ML-r2SCAN meta-GGA gives Ba$_{12}$LiMn$_2$NiB$_2$ in F$\bar{4}$3m, no. 216 a spin polarisation P(E$_F$) of -10 %.